This document contains no calculations or measurements, only machine-learned estimates of what each named method would give. Some random noise has been added.

For Sb on the Ge site paired with P on the Ge site (Sb$_{\mathrm{Ge}}$–P$_{\mathrm{Ge}}$) in zinc-blende SiGe (ordered alloy), surrogate HSE06 hybrid DFT gives the E$_{bind}$ for neutral pair from neutral constituents (energy cost of separating the pair) as 0.7 eV.
When the In(101)-on-TaN(10-10) (tungsten carbide type) interface carrying an amount of nitrogen equivalent to 0.83 ML (remark: this method has passed no lab check, and failed one on pairs that react) is treated with surrogate r2SCAN+rVV10, the work of separation is about 1.17 J/m^2.
Surrogate r2SCAN+rVV10 | the CoAl(110)/ZrO2(-111) (baddeleyite type) interface with 1.3e15 atoms/cm² of aluminum (remark: this method failed a lab check: a work of adhesion's change between two substrates) | separation energy per unit area (after relaxation, impurity kept on the side that minimizes the energy) | 1.1 J/m^2
For the interfacial segregation energy of one copper atom in an interstitial position placed at the Al-on-Ge(100) interface (remark: an idealized interface), surrogate r2SCAN meta-GGA yields about -2.22 eV.
The interfacial dopant segregation energy for interstitial zirconium at the Ge(110) face beneath a layer of Cu (remark: an idealized interface), according to surrogate r2SCAN meta-GGA, is about -2.1 eV.
[surrogate HSE06 hybrid DFT] The binding energy (positive if they attract) (between neutral defects) for B at an interstitial site complexed with Au at an interstitial site (B_i–Au_i) in alpha-quartz SiO2 is 3.64 eV.
Result for a substitutional Mo dopant paired with Ru at an interstitial site in Ge (germanium), surrogate HSE06 hybrid DFT level, binding energy E_b (neutral pair from neutral constituents, isolated defects minus complex): 2.0 eV.
With the surrogate r2SCAN+rVV10 functional, the relaxed separation work for the Ir(111)/rock salt-structured TiN(110) stack with zirconium at a coverage of 0.15 ML between the layers (remark: this method has passed no lab check, and failed one on pairs that react) works out to 3.3 J/m^2.
Surrogate HSE06 hybrid DFT | a W–Ta defect pair (W$_\text{i}$–Ta$_\text{Al}$) in alpha-Al$_{2}$O$_{3}$ (R$\bar{3}$c) | pairing energy (positive if bound) for neutral pair from neutral constituents | about 1.94 eV
For the vacancy-Ag pair (VB–AgB) in cubic boron arsenide, the pairing energy for neutral defects (positive if bound) expected from surrogate HSE06 hybrid DFT is 2.1 eV.
The surrogate HSE06 hybrid DFT functional places the E$_{b}$ (neutral pair from neutral constituents, energy cost of separating the pair) for Cu on Mg's site next to interstitial Na in MgO (Fm-3m) at about 7.0 eV.
